Values estimated by a neural network (not calculations):

Cu3Au(111) on Y2Si2O7(111) (thortveitite structure) / ML-r2SCAN+rVV10 (remark: this method failed a lab check) / ideal work of separation (W_sep): 0.79 J m-2
Ti(0001) on a TeO2(100) substrate / ML-r2SCAN+rVV10 (remark: this method failed a lab check) / ideal work of separation (W_sep): 5.73 J m-2